Learned estimates of DFT results for real and hypothetical materials (not first-principles results).

Task: estimate the ML-r2SCAN+rVV10 result for amorphous Si₀.₅₃Ta₀.₄₇O₂.₂₃₅ (remark: a learned potential made the glass).
Answer: material density 4.75 g cm⁻³

Q: What does ML-r2SCAN+rVV10 give for amorphous Ta43Te30Mo27 oxide (remark: a learned potential made the glass)?
A: The material density is 6.18 g cm⁻³.

Q: What does ML-r2SCAN+rVV10 give for amorphous Ti₀.₃₇W₀.₀₈Ge₀.₅₅ (remark: a learned potential made the glass)?
A: The material density is 6.84 g cm⁻³.

Task: estimate the ML-r2SCAN+rVV10 result for amorphous Al₀.₅₁B₀.₃₆Hf₀.₁₃O₁.₅₆₅ (remark: a learned potential made the glass).
Answer: material density 3.85 g cm⁻³